Estimates, from a fitted model

# ML-estimated E_g [eV]
La2S4O11 is 5.71
Yb2Zr2O6.25S0.75 is 3.03
monoclinic La0.6Y0.4Eu3S6 (P21/m, #11) is 1.50
Na2Sb4Te7 is 0.53
Al0.9As0.5Ga0.1Sb0.5 is 1.58
PbMn2O4 is 1.48
KGdGeSe4 is 2.32
Ga4Bi3S10 is 1.84
potassium trichloride (KCl3) is 3.32
Sr0.89Ba0.11MnGe is 0.45
MnRb4(BrO)2 is 3.19
Sb2Se2.91Te0.09 is 1.08
CaBa1.8Ni0.2MoO6 is 2.12
Sr2ZnO2Br2 is 3.55
CaTa2V2O11 is 2.61
Ag3SBr0.44I0.56 is 1.01
AgHo3Se7Si is 2.05
monoclinic Sr2YVO6 (P21/c, #14) is 2.71
Pd0.98Pt0.02Cl2 is 1.80
CsI0.95Cl0.05 is 6.04
Na2EuGe2S6 is 2.29
Hg3ReO4Cl is 2.53
Zr0.29Ti0.71S3 is 1.21
Na3SrMnN3 is 0.92